# Estimates from a network trained on simulations for possibly hypothetical materials (not first-principles results)

- Ti-In compound Ti5In (space group Cmmm): ML-r2SCAN plasma frequency 1.9 eV
- Ta-Rh-In compound Ta2Rh9In (space group P4/mmm): ML-r2SCAN plasma frequency 4.8 eV